| Compound | Space group | Case | Method | Remark | Charge-state transition level (0/−) referenced to the VBM [eV] |
|---|---|---|---|---|---|
| rhombohedral Rh₂Ge₃Se₃ | R-3 | nitrogen incorporated on the selenium sublattice (NSe) | ML-r2SCAN with HSE06 band edges | further charges may be stable | 0.0 |
| orthorhombic BaHfF₆ (barium hexafluorohafnate) | Cmme | oxygen incorporated on the fluorine sublattice (OF) | ML-r2SCAN with HSE06 band edges | further charges may be stable | 3.9 |
| hexagonal Ge₂MoSe₆ | P-6m2 | antimony incorporated on the selenium sublattice (SbSe) | ML-r2SCAN+rVV10 with HSE06 band edges | further charges may be stable | 0.7 |
| monoclinic Sc₂Mo₄O₁₅ | P2₁/c | interstitial oxygen (Oᵢ) | ML-HSE06 hybrid DFT | further charges may be stable | 3.0 |